# Approximate values from a learned model (not first-principles results)

ML-r2SCAN+rVV10 with HSE06 band edges run on orthorhombic YAlO3(100)/tetragonal BaTiO3(100) heterojunction finished: valence offset (film less substrate) = -0.65 eV